{"compound": "amorphous Si72P16Mg12 oxide", "method": "ML-r2SCAN+rVV10", "remark": "a learned potential made the glass", "E [GPa]": 65}
{"compound": "amorphous Ta₂₂Nb₄.₆Te₂.₃O₇₁.₁", "method": "ML-r2SCAN+rVV10", "remark": "a learned potential made the glass", "E [GPa]": 85}
{"compound": "amorphous Al₁₄.₇Zr₁₃.₉Mg₅.₆Si₃.₄O₆₂.₃", "method": "ML-r2SCAN+rVV10", "remark": "a learned potential made the glass", "E [GPa]": 132}
{"compound": "amorphous Al₂₆.₃B₇.₃Ta₄.₆O₆₁.₈", "method": "ML-r2SCAN+rVV10", "remark": "a learned potential made the glass", "E [GPa]": 130}
{"compound": "amorphous germanium-tellurium-selenium (10 at.% Ge, 41 at.% Te and 49 at.% Se)", "method": "ML-r2SCAN+rVV10", "remark": "a learned potential made the glass", "E [GPa]": 16.2}
{"compound": "amorphous cobalt-silicon-carbon-nitrogen (22 at.% Co, 49 at.% Si, 19 at.% C and 10 at.% N, mass density 2.537 g cm⁻³)", "method": "ML-r2SCAN+rVV10", "remark": "a learned potential made the glass", "E [GPa]": 191}
{"compound": "amorphous In59Hf41 oxide", "method": "ML-r2SCAN+rVV10", "remark": "a learned potential made the glass", "E [GPa]": 120}
{"compound": "amorphous Hf75Si25 oxynitride with 43% N", "method": "ML-r2SCAN+rVV10", "remark": "a learned potential made the glass", "E [GPa]": 155}
{"compound": "amorphous In₂₅.₅Sn₈.₁Zn₃.₁Si₁.₉O₆₁.₄", "method": "ML-r2SCAN+rVV10", "remark": "a learned potential made the glass", "E [GPa]": 109}
{"compound": "amorphous Sb68Mg32 oxide", "method": "ML-r2SCAN+rVV10", "remark": "a learned potential made the glass", "E [GPa]": 100}
{"compound": "amorphous Ta₁₉.₉Zr₇.₃La₃.₄O₆₉.₄", "method": "ML-r2SCAN+rVV10", "remark": "a learned potential made the glass", "E [GPa]": 99}
{"compound": "amorphous Sr52Y48 oxide", "method": "ML-r2SCAN+rVV10", "remark": "a learned potential made the glass", "E [GPa]": 71}
{"compound": "amorphous iron-gallium-boron (73 at.% Fe, 14 at.% Ga and 13 at.% B)", "method": "ML-r²SCAN", "remark": "a learned potential made the glass; the modulus is about 15% above a fully relaxed glass's", "E [GPa]": 142}
{"compound": "amorphous Mg₁₅.₈Hf₁₃B₁₁.₈O₅₉.₄", "method": "ML-r2SCAN+rVV10", "remark": "a learned potential made the glass", "E [GPa]": 118}
{"compound": "amorphous SiC₀.₁₂₂N₀.₉₁₈ (mass density 2.445 g cm⁻³)", "method": "ML-r2SCAN+rVV10", "remark": "a learned potential made the glass", "E [GPa]": 177}
{"compound": "amorphous Ge13As10Hf5Se72", "method": "ML-r2SCAN+rVV10", "remark": "a learned potential made the glass", "E [GPa]": 15.1}
{"compound": "amorphous tin-silicon-tellurium-sulfur (47 at.% Sn, 21 at.% Si, 15 at.% Te and 17 at.% S)", "method": "ML-r2SCAN+rVV10", "remark": "a learned potential made the glass", "E [GPa]": 39.4}
{"compound": "amorphous As78Mo16H6 at 2.334 g/cm³", "method": "ML-r2SCAN+rVV10", "remark": "a learned potential made the glass", "E [GPa]": 65}
{"compound": "amorphous Zn49Si30Cu21 oxide", "method": "ML-r2SCAN+rVV10", "remark": "a learned potential made the glass", "E [GPa]": 80}
{"compound": "amorphous Mg₁₈.₈Lu₁₈.₈B₆.₁O₅₆.₂", "method": "ML-r2SCAN+rVV10", "remark": "a learned potential made the glass", "E [GPa]": 115}
{"compound": "amorphous Te36La31B24Zr9 oxide", "method": "ML-r2SCAN+rVV10", "remark": "a learned potential made the glass", "E [GPa]": 55}
{"compound": "amorphous Sr₄₀Mg₁₂.₆O₃₇N₁₀.₄", "method": "ML-r2SCAN+rVV10", "remark": "a learned potential made the glass", "E [GPa]": 57}
{"compound": "amorphous aluminum-antimony-tellurium-selenium (23 at.% Al, 8 at.% Sb, 5 at.% Te and 64 at.% Se)", "method": "ML-r2SCAN+rVV10", "remark": "a learned potential made the glass", "E [GPa]": 24.3}
{"compound": "amorphous Co60Y40 oxide", "method": "ML-r2SCAN+rVV10", "remark": "a learned potential made the glass", "E [GPa]": 105}
{"compound": "amorphous W₉Si", "method": "ML-r²SCAN", "remark": "a learned potential made the glass; the modulus is about 15% above a fully relaxed glass's", "E [GPa]": 231}
{"compound": "amorphous Sc37Ni23Fe22Al18 oxynitride with 50% N", "method": "ML-r2SCAN+rVV10", "remark": "a learned potential made the glass", "E [GPa]": 135}
{"compound": "amorphous Ti43Ca36La21 oxide", "method": "ML-r2SCAN+rVV10", "remark": "a learned potential made the glass", "E [GPa]": 88}
{"compound": "amorphous Nb₂₇.₈Ca₉.₃O₃₁.₅N₃₁.₅", "method": "ML-r2SCAN+rVV10", "remark": "a learned potential made the glass", "E [GPa]": 108}
{"compound": "amorphous Hf60Y35Nb5 oxide", "method": "ML-r2SCAN+rVV10", "remark": "a learned potential made the glass", "E [GPa]": 134}
{"compound": "amorphous Sr₂₈.₄Al₂₁.₅O₂₉.₁N₂₁", "method": "ML-r2SCAN+rVV10", "remark": "a learned potential made the glass", "E [GPa]": 80}
{"compound": "amorphous zirconium-tungsten-arsenic-tellurium (47 at.% Zr, 5 at.% W, 23 at.% As and 25 at.% Te)", "method": "ML-r2SCAN+rVV10", "remark": "a learned potential made the glass", "E [GPa]": 73}
{"compound": "amorphous Si₂₃.₅La₇.₃Zr₃.₈O₆₅.₅", "method": "ML-r2SCAN+rVV10", "remark": "a learned potential made the glass", "E [GPa]": 71}